A fitted model's guesses for real and hypothetical materials (not calculations).

Formula  Symmetry  Theory  Average electron effective mass [m_e]
NiFeRhO₄  P4₁22, #91  ML-r2SCAN+U  7.0
NaLi₃V₄O₁₂  C2, #5  ML-DFT (r2SCAN)  9.6
V4Fe4O13  P1  ML-r2SCAN+U  13.3
Fr₂Cs₂YScSe₈  P2₁/c, #14  ML-r2SCAN+rVV10  1.01
Ba₃AlP₃  P2₁/c, #14  ML-DFT (r2SCAN)  0.96
Ca₃PbS₄  Pmmm, #47  ML-r2SCAN+rVV10  0.32
C₁₀H₁₂Cl₄MnN₂  P1̄, #2  ML-r2SCAN+rVV10  8.1
K₄Mg₃Cl₅F₅  P1̄, #2  ML-DFT (r2SCAN)  0.49
BaMo₂Te₄  P1̄, #2  ML-DFT (r2SCAN)  1.09
Ba₃Sb₂P₄  P2₁/c, #14  ML-DFT (r2SCAN)  0.74
Th₂Se₅  Pbcn, #60  ML-r2SCAN+rVV10, without spin-orbit coupling, over all directions  0.54
cadmium fluorosulfate  P1̄, #2  ML-DFT (r2SCAN)  0.67
MoSeS₃Cl  P1̄, #2  ML-r2SCAN+rVV10  1.14
Y₄Sc₆Ag₅H₅S₂₀  C2, #5  ML-DFT (r2SCAN)  1.77
Ra8As4O17  I4mm  ML-DFT (r2SCAN)  0.62
Na₃AuAl₄Si₈O₂₄  P1, #1  ML-DFT (r2SCAN)  0.63
Fe2Ag4Sn2GeSe10  C2  ML-DFT (r2SCAN)  0.28
HgAu₂F₈  P4/mcc, #124  ML-DFT (r2SCAN)  1.15
InSn₂Cl₅  I4/mcm, #140  ML-r2SCAN+rVV10  0.56
Mn3OF5  P-1  ML-DFT (r2SCAN)  2.9
MnI₂·2H₂O  C2/m, #12  ML-r2SCAN+U  1.04
SrGe₃Te₄  Pm, #6  ML-r2SCAN+rVV10  0.262
LiCeBiS₄  Imma, #74  ML-r2SCAN+rVV10  29
ordered MgTe₀.₅Se₀.₅  R3m, #160  ML-HSE06 with spin-orbit coupling where it matters, over all directions  0.229